* Ba₀.₅Pb₀.₅Hf₀.₇₅Ti₀.₂₅O₃/SrHfO₃ grown on PbSnO₃(001): an ML model of a dielectric-dependent hybrid+SOC (remark: this method failed a lab check) ΔE_v (first layer relative to the second layer) 0.96 eV
* Al [P6₃/mmc, hexagonal], isolated Cu solute atom: ML-DFT-r2SCAN enthalpy of dissolution of the solute from its elemental form -0.01 eV